Machine-learning estimates, not calculations

{"formula": "HfO₂", "sg": "#29", "case": "Cuᵢ–Mg_Hf complex", "xc": "ML-DFT-HSE06", "remark": "shallow levels aren't counted", "ε(1-/3-) − Ev [eV]": 5.37}